ML estimates for real and hypothetical materials (not simulated directly)

Compound & Symmetry & System & Functional & Remark & Result \\
\hline
non-crystalline Al$_{61}$Te$_{39}$ & - & - & ML-r2SCAN+rVV10 & a learned potential made the glass & energy of formation from the elements -0.2 eV atom⁻¹ \\
Li2Si2O5 & Pbcn & (021) surface, from the bulk band edges & ML-HSE06 & - & VBM depth below vacuum 8.4 eV \\